# Estimates from a network trained on simulations for real and hypothetical materials (not simulated directly)

crystal  symmetry  method  refractive index perpendicular to the c axis at 589 nm
Ba2MgCu2HgO6  P4/mmm  ML-r2SCAN shifted to the HSE06 gap  2.64
CaIr4In2Sn4  I-42m  ML-r2SCAN shifted to the HSE06 gap with spin–orbit coupling  4.62
K2 P2 Rb2 Sr1  R-3m  ML-r2SCAN+rVV10 shifted to the HSE06 gap  2.85
PbFCl-type CeOBr  -  ML-r2SCAN+U shifted to the HSE06 gap  2.01
B2 Cd1 O6 Pd1  R3  ML-r2SCAN+U shifted to the HSE06 gap  2.65
Br9 Ge1 Mn2 Tl3  P-3m1  ML-r2SCAN+rVV10 shifted to the HSE06 gap  2.33
H7 K1 Mg2 Rb2  I4/mmm  ML-r2SCAN shifted to the HSE06 gap  1.79
Be1 Mg1 O6 Pb2  R-3c  ML-r2SCAN shifted to the HSE06 gap  2.38
Cl7 In1 K2 Mg2  I4/mmm  ML-r2SCAN+rVV10 shifted to the HSE06 gap  1.78
As1 Bi1 O1 Sr4  I4mm  ML-r2SCAN shifted to the HSE06 gap with spin–orbit coupling  3.19
F6 Fr2 Hg1 Ir1  I4/mmm  ML-r2SCAN+rVV10 shifted to the HSE06 gap  1.83
Cs1 F12 K2 Rh3  R-3m  ML-r2SCAN shifted to the HSE06 gap  1.72
Br1 Cd1 Sb1 Sr1  R-3m  ML-r2SCAN+rVV10 shifted to the HSE06 gap  3.23
Cr2 In1 O6 Sc1  R3  ML-r2SCAN+U shifted to the HSE06 gap  2.18
Fe1 O4 Ru1  I41md  ML-r2SCAN+U shifted to the HSE06 gap  3.94
CeOCl  R-3m  ML-r2SCAN+rVV10 shifted to the HSE06 gap  1.95
Cr1 La1 O6 Te1  P-31c  ML-r2SCAN+U shifted to the HSE06 gap  1.98
Ag1 Ba2 Hf2 Nb3 O14  P-62m  ML-r2SCAN shifted to the HSE06 gap  2.17
La2 O5 Se2 Zr2  I4/mmm  ML-r2SCAN shifted to the HSE06 gap with spin–orbit coupling  2.40
Ba1 Hf4 Lu1 N7  P63mc  ML-r2SCAN shifted to the HSE06 gap  2.96
PbSnO3  R-3  ML-r2SCAN shifted to the HSE06 gap with spin–orbit coupling  2.18
HAcOS  P4/nmm  ML-r2SCAN shifted to the HSE06 gap  2.19
F16H39AgO6Ge3  R3  ML-r2SCAN+rVV10 shifted to the HSE06 gap  1.47
Ag1 Ca1 F6 Fe1  P-31c  ML-r2SCAN+U shifted to the HSE06 gap  1.60
C3 Ga1 N1 Si3  R3m  ML-r2SCAN shifted to the HSE06 gap  2.51
Ca3 Cd1 N2 O1  P4/mmm  ML-r2SCAN shifted to the HSE06 gap  2.44
Cu3 F3 Mo1 S3  R3  ML-r2SCAN shifted to the HSE06 gap  4.02
F12 Ga3 K2 Tl1  R-3m  ML-r2SCAN shifted to the HSE06 gap  1.52
K2LiF4  P4/mmm  ML-r2SCAN+rVV10 shifted to the HSE06 gap  1.51
LiInZrBr6  P-31c  ML-r2SCAN+U shifted to the HSE06 gap  2.28
Ba7 Ge2 Mg2 O17 Si2  I4/mmm  ML-r2SCAN shifted to the HSE06 gap  1.87
H4 Lu2 S1  R-3m  ML-r2SCAN shifted to the HSE06 gap  2.85